Output of a DFT surrogate for materials that may not exist:

With ML-DFT-r2SCAN, we obtain for largely disordered TiTl on amorphous ZrO2 with 4.5 O/nm² between them (remark: a learned potential made the glass) a W_sep (unrelaxed) of 3.47 J/m2.
With ML-r²SCAN+rVV10, we obtain for amorphous hafnium silicon magnesium strontium oxide (Hf0.42Si0.4Mg0.12Sr0.06O1.82) (remark: a learned potential made the glass) a density (d) of 5.60 g cm⁻³.
With ML-DFT-r2SCAN, we obtain for AlV on amorphous ZrO2 (remark: a learned potential made the glass; this method failed a lab check) an effective work function of the metal on the dielectric of 3.73 eV.
With ML-r²SCAN+U, we obtain for NaLiFeO3 (Cm, #8) a me* of 2.63 m₀.